These calculated values have been blurred a little, so none is exact

* CaF2 (space group Fm-3m), Sc_Ca with a neighbouring V_Ca in charge state -1, fluorite-type: approximate HSE06 migration barrier (in all three dimensions) 1.98 eV
* SiC, 0 state of Hf_int, 4H: approximate HSE06 (remark: The lowest form's or the saddle's largest moves, in the smaller cell and then in HSE06, add up to over 0.8 Å, so HSE06's value is less sure) energy barrier for diffusion (excluding formation) (within the (0 0 1) plane) 1.28 eV